crystal	space group	theory	remark	result
1L ZrS2 supported on Sn(100)	-	ML-r²SCAN+rVV10	-	unrelaxed work of separation 0.47 J/m²
largely disordered NiY on amorphous ZrO2	-	ML-r²SCAN	a learned potential made the glass	unrelaxed work of separation 4.44 J/m²
orthorhombic Y3PdSi2 (101)	Pnma, #62	ML-BEEF-vdW, on RPBE's structures	-	adsorption energy of H by BEEF-vdW -0.96 eV
amorphous germanium-tellurium-sulfur (10 at.% Ge, 28 at.% Te and 62 at.% S)	-	ML-r²SCAN with HSE06's shift	a learned potential made the glass; this method failed a lab check	predicted Tauc gap 1.15 eV
tetragonal KTlInAlTe4	P4/nbm, #125	ML-HSE	-	predicted band gap 1.48 eV
rhombohedral divanadium trioxide (11-23)	R-3c, #167	ML-r²SCAN	-	ionization potential 4.07 eV
amorphous Si32.6Sr3.2O55.9N8.3	-	ML-r²SCAN	a learned potential made the glass	formation energy -2.66 eV/atom
Cmcm ScGe2(010) deposited on C2/c Y2MoO6(110)	-	ML-r²SCAN+rVV10 with HSE06 band edges	this method failed a lab check	electron barrier 0.32 eV
triclinic Ge4Se3O (001)	P-1, #2	an ML model of the study of adsorption in HSE06 (starting from r²SCAN+rVV10's structures)	-	adsorption energy of C by HSE06 4.80 eV
interface between Au(111) and KBr(110)	-	ML-r²SCAN+rVV10 with HSE06 band edges	-	electron barrier 3.06 eV
CoAl on a BP(110) substrate	-	ML-r²SCAN	-	interface energy 2.10 J/m²
amorphous germanium-silicon-selenium-sulfur (17 at.% Ge, 35 at.% Si, 28 at.% Se and 20 at.% S)	-	ML-r²SCAN+rVV10	a learned potential made the glass	formation energy -0.25 eV/atom
tetragonal Mg2ZnBeTe4	I-4, #82	ML-HSE06 with spin-orbit coupling where it matters, averaged at 300 K, over all directions	-	mean hole mass in HSE06 0.61 mₑ
tetragonal Ru5Si3	I4/mcm, #140	ML-r²SCAN	-	plasma frequency 2.75 eV
amorphous arsenic-antimony-boron-tellurium (65 at.% As, 7 at.% Sb, 3 at.% B and 25 at.% Te)	-	ML-r²SCAN with HSE06's shift	a learned potential made the glass; this method failed a lab check	predicted Tauc gap 0.61 eV
InxAl1−xAs (x = 0.875)/In0.5Al0.5P0.5Sb0.5 interface, strained to GaAs0.75Sb0.25 (001)	-	ML-HSE06 + SOC	this method failed a lab check	electron barrier from the first layer into the second 0.76 eV